Surrogate-model predictions for real and hypothetical materials.

| Formula | Symmetry | Theory | Result |
|---|---|---|---|
| Cs4Ac3YS8 | P1 | ML-r2SCAN + SOC | linear-in-k valence-band spin-splitting parameter 0.0723 eV Å |
| rhombohedral potassium molybdenum oxide KMoO2 | R-3m | ML-r2SCAN | net magnetization 0.001 T |
| tetragonal Al2Cu2Nb3RhZr2 | I4/mmm | ML-r2SCAN | (ρλ)_max (worst transport axis) 25.5 ×10⁻¹⁶ Ω m² |
| BaSnO3(100) covered by K2Se(111) | - | ML-r2SCAN+rVV10 with HSE06 band edges | ΔE_c (K2Se relative to BaSnO3) 1.63 eV |